Estimates for ideal, clean interfaces

- film of α-Ga(111) on cubic GaAs(100): surrogate r2SCAN+rVV10 (remark: this method failed a lab check: work of separation) work of separation 1.3 J/m²
- P-3m1 Pr2O3(0001) on F-43m GaAs(111)B: surrogate r2SCAN+rVV10 work of separation 1.17 J/m²
- film of orthorhombic HfTe5(010) on β-BaO2H2(001): surrogate r2SCAN+rVV10 (remark: this method failed a lab check: work of separation) work of separation 0.28 J/m²
- film of cubic AlAs(110) on orthorhombic Pb3O4(100): surrogate r2SCAN+rVV10 work of separation 1.61 J/m²
- film of monoclinic NdS2(010) on cubic ZnAl2O4(100): surrogate r2SCAN+rVV10 work of separation 1.85 J/m²
- film of hexagonal NiSb(0001) on rhombohedral LiPb(11-20): surrogate r2SCAN+rVV10 work of separation 1.93 J/m²
- film of orthorhombic HfSi2(010) on cubic HfC(100): surrogate r2SCAN+rVV10 work of separation 2.44 J/m²
- film of cubic BaNbO3(100) on orthorhombic SrZrO3(101): surrogate r2SCAN+rVV10 (remark: this method failed a lab check: work of separation) work of separation 2.89 J/m²
- Cu(001)/Al-ended 211 MAX-structured Ta2AlC(0001): surrogate r2SCAN+rVV10 (remark: this method has passed no lab check, and failed one on pairs that react) work of separation 3.57 J/m²
- film of hexagonal Zr5Ge3(0001) on rhombohedral NaYS2(0001): surrogate r2SCAN+rVV10 (remark: this method failed a lab check: work of separation) work of separation 1.26 J/m²
- I-4 Ti3Ge(101) on C2/c Pd5B2(100): surrogate r2SCAN+rVV10 work of separation 3.89 J/m²
- Fm-3m Ir(110) on I4/mmm Pa(110): surrogate r2SCAN+rVV10 work of separation 6.6 J/m²
- film of orthorhombic ScAlN2(100) [wurtzite (11-20)] on palmierite-type Ba3V2O8(0001): surrogate r2SCAN+rVV10 work of separation 0.97 J/m²
- film of cubic ScPt(110) on body-centered tetragonal In(110): surrogate r2SCAN+rVV10 work of separation 1.71 J/m²
- film of monoclinic Hf2Te(001) on cubic SrTiO3(100): surrogate r2SCAN+rVV10 (remark: this method failed a lab check: work of separation) work of separation 1.5 J/m²
- film of CsCl-type YbPd(110) on monoclinic GdNbO4(110): surrogate r2SCAN+rVV10 (remark: this method failed a lab check: work of separation) work of separation 1.73 J/m²